Machine-learning estimates, not calculations

{"formula": "orthorhombic BaAg2 (011)/hexagonal V2GaC (10-10)", "xc": "estimated r2SCAN+rVV10", "work of separation [J/m²]": 1.14}
{"formula": "cubic trinickel silicide (110)/trigonal zirconium ditelluride (0001)", "xc": "estimated r2SCAN+rVV10", "work of separation [J/m²]": 1.82}
{"formula": "indium (101) on top of B-ended rhenium diboride-structured rhenium diboride (0001)", "xc": "estimated r2SCAN+rVV10", "remark": "this method has passed no lab check, and failed one on pairs that react", "work of separation [J/m²]": 1.11}
{"formula": "tetragonal tantalum dioxide (100)/orthorhombic lead(II) oxide (100)", "xc": "estimated r2SCAN+rVV10", "remark": "this method failed a lab check: work of separation", "work of separation [J/m²]": 0.44}
{"formula": "tetragonal iron platinum (100)/orthorhombic tantalum iridium telluride (001)", "xc": "estimated r2SCAN+rVV10", "work of separation [J/m²]": 1.58}
{"formula": "orthorhombic copper monotelluride (001)/hexagonal tungsten carbide (11-20)", "xc": "estimated r2SCAN+rVV10", "work of separation [J/m²]": 1.23}
{"formula": "hexagonal indium nitride (0001)A/rhombohedral RbLuSe2 (0001)", "xc": "estimated r2SCAN+rVV10", "work of separation [J/m²]": 0.34}
{"formula": "Fm-3m Th(110) on P6/mmm YCu5(0001)", "xc": "estimated r2SCAN+rVV10", "work of separation [J/m²]": 2.56}
{"formula": "cubic lithium selenide (111)/orthorhombic germanium selenide (001)", "xc": "estimated r2SCAN+rVV10", "work of separation [J/m²]": 0.27}
{"formula": "orthorhombic bismuth vanadate (010)/tetragonal hafnium oxide (100)", "xc": "estimated r2SCAN+rVV10", "work of separation [J/m²]": 1.29}
{"formula": "monoclinic cobalt monogermanide (001)/orthorhombic OsAs2 (010)", "xc": "estimated r2SCAN+rVV10", "remark": "this method failed a lab check: work of separation", "work of separation [J/m²]": 2.72}
{"formula": "P63/mmc Re(0001) on R-3c Ti2O3(0001)", "xc": "estimated r2SCAN+rVV10", "work of separation [J/m²]": 2.39}
{"formula": "orthorhombic ditungsten carbide (010)/cubic zinc sulfide (110)", "xc": "estimated r2SCAN+rVV10", "remark": "this method failed a lab check: work of separation", "work of separation [J/m²]": 2.15}
{"formula": "trigonal Ge2As2Te5 (0001)/cubic germanium telluride (100)", "xc": "estimated r2SCAN+rVV10", "work of separation [J/m²]": 0.32}
{"formula": "orthorhombic AuSn4 (010)/cubic MgPd (110)", "xc": "estimated r2SCAN+rVV10", "work of separation [J/m²]": 1.59}
{"formula": "R-3m CuInO2(01-12) on I-42d AgAlS2(110)", "xc": "estimated r2SCAN+rVV10", "work of separation [J/m²]": 0.95}
{"formula": "P6/mmm YB2(10-10) on Fd-3m YNi2(111)", "xc": "estimated r2SCAN+rVV10", "work of separation [J/m²]": 4.31}
{"formula": "R-3m KLuS2(0001) on R-3m TlErS2(0001)", "xc": "estimated r2SCAN+rVV10", "work of separation [J/m²]": 0.82}
{"formula": "cubic yttrium dodecaboride (111)/cubic carbon (111)", "xc": "estimated r2SCAN+rVV10", "remark": "this method failed a lab check: work of separation", "work of separation [J/m²]": 6.69}
{"formula": "orthorhombic phosphorus pentoxide (100)/rhombohedral NaInSe2 (10-14)", "xc": "estimated r2SCAN+rVV10", "work of separation [J/m²]": 0.24}
{"formula": "Pm-3m ScAl3(111) on R-3m PtTe(0001)", "xc": "estimated r2SCAN+rVV10", "work of separation [J/m²]": 1.21}
{"formula": "cerium (111) on top of rutile-structured zinc fluoride (110)", "xc": "estimated r2SCAN+rVV10", "remark": "this method failed a lab check: a work of adhesion's change between two substrates", "work of separation [J/m²]": 1.64}
{"formula": "Pmmn RuB2(100) on Pm-3m PdCu3(110)", "xc": "estimated r2SCAN+rVV10", "work of separation [J/m²]": 3.54}
{"formula": "cubic VTc (100)/cubic boron nitride (110)", "xc": "estimated r2SCAN+rVV10", "remark": "this method failed a lab check: work of separation", "work of separation [J/m²]": 2.73}